Task: estimate the ML-r2SCAN result for tetragonal Ge3 Pd4 Pr2 Sn1 [P-4m2].
Answer: ε_2^inter(1.5 eV) 16.7

Task: estimate the ML-r2SCAN result for tetragonal Ag2 La4 O1 [I4/mmm].
Answer: theoretical density 6.74 g/cc